Estimates, from a fitted model

Columns: ML-estimated formation enthalpy [eV atom⁻¹]; ML-estimated Young modulus [gigapascals]; ML-estimated bulk modulus [GPa]; ML-estimated shear modulus [GPa]
Cs12SrMoPb2O13 -1.74 28 27.7 11
cesium orthovanadate (Cs3VO4) -2.33 29 30.7 11
PtAu2 0.02 120 209 44
Cs2RbErF6 -3.57 37 30.2 14
TmBr3 -2.16 23 17.3 9
Tl3CuBr5 -0.76 17 17.1 6.3
MgH8SeO8 -1.26 42 29.6 17
La1.98Eu0.02O3 -3.75 120 111 44
Sm5Gd -0.04 50 36.5 20
VAsO4 -1.93 110 59 44
SrSiBHO4 -2.76 110 73 43
Cs3B20 -0.13 260 129 110
Sr2La3Al6Tl4 -0.45 77 53 30
SrCo2O4 -1.88 140 126 56
Cu11I9 -0.32 38 35.5 14
BeSiF6 -3.48 65 22.8 32
Co5Ge3 -0.20 200 183 76
La2MnBi2O7 -2.48 110 96 45
YHfSe (P4/nmm, no. 129) -1.33 120 92 47
La3BiO6 -3.08 110 100 42
LiSb -0.44 37 28.8 15
Pt0.97S1.88Se0.12 -0.37 90 50 36
K3Rb4Sc2BrF18 -3.09 35 27.3 14
lithium tetrafluoroaluminate (LiAlF4) -3.72 120 77 48
Mg(GaH4)2 0.00 19 11.8 7.6
DySeI -1.90 35 23.6 14
palladium dinitrate (Pd(NO3)2) -0.33 29 22.2 11
BaSc2S4O12 -2.36 50 33.1 20
Zr2CeO6 -3.73 210 160 78
Zn0.15Mn0.85Sc2Se4 -1.59 61 67 23
Cs2SiS3 -1.39 18 16.1 6.9
Au0.15Cu0.15Se0.07Te0.63 -0.08 54 43.5 22